# Estimates from a network trained on simulations for materials that may not exist (not first-principles results)

Mo4Nb2Cu3N3 (space group C2/c); ML-r2SCAN meta-GGA; ρ 9.1 g/cm³
Pd3VTi2 (space group Cmmm); ML-r2SCAN meta-GGA; ρ 8.58 g/cm³